GaAs (001) covered by Be; ML-DFT-r2SCAN; specific interfacial energy 1.7 J/m2
Y2C on SiGe(110); ML-DFT-r2SCAN; specific interfacial energy -0.7 J/m2
ZnSe (110) covered by TaNi2Ga; ML-DFT-r2SCAN; specific interfacial energy 1.0 J/m2
ZnO (10-10) covered by CoGa; ML-DFT-r2SCAN; specific interfacial energy 1.1 J/m2
CdTe (001) covered by Ni2Ge; ML-DFT-r2SCAN; specific interfacial energy 1.1 J/m2
α-FeSi2 on InP(110); ML-DFT-r2SCAN; specific interfacial energy 1.7 J/m2
CaSi on CdS(000-1); ML-DFT-r2SCAN; specific interfacial energy -2.0 J/m2
3C-SiC (001) covered by ErAu; ML-DFT-r2SCAN; specific interfacial energy 1.6 J/m2
V3Pd on 4H-SiC(0001); ML-DFT-r2SCAN; specific interfacial energy 1.4 J/m2
AlGaN2 (10-10) covered by AuAl2; ML-DFT-r2SCAN; specific interfacial energy 1.1 J/m2
Si (110) covered by RhSb; ML-DFT-r2SCAN; specific interfacial energy 0.0 J/m2
AuSn on N-terminated diamond(110); ML-DFT-r2SCAN; specific interfacial energy 5.1 J/m2
CdS (10-10) covered by LaPt2; ML-DFT-r2SCAN; specific interfacial energy -0.5 J/m2
diamond (110) covered by ZrAl3; ML-DFT-r2SCAN; specific interfacial energy 3.6 J/m2
6H-SiC (0001) covered by Pd3Sn; ML-DFT-r2SCAN; specific interfacial energy 1.0 J/m2
AlGaAs2 (001) covered by Tm; ML-DFT-r2SCAN; specific interfacial energy -2.9 J/m2
AlSb (001) covered by Tm; ML-DFT-r2SCAN; specific interfacial energy -1.6 J/m2
Ge (111) covered by Cr3Ga; ML-DFT-r2SCAN; specific interfacial energy 1.4 J/m2
GaN (0001) covered by Au3Cu; ML-DFT-r2SCAN; specific interfacial energy 1.2 J/m2
F-terminated diamond (001) covered by Sc3RuC4; ML-DFT-r2SCAN; specific interfacial energy -2.8 J/m2
ZnSe (110) covered by In; ML-DFT-r2SCAN; specific interfacial energy 0.0 J/m2
TiSi on ZnO(000-1); ML-DFT-r2SCAN; specific interfacial energy -1.7 J/m2
Be5Au on AlGaAs2(110); ML-DFT-r2SCAN; specific interfacial energy 1.1 J/m2
ZnSe (110) covered by Tl; ML-DFT-r2SCAN; specific interfacial energy 0.2 J/m2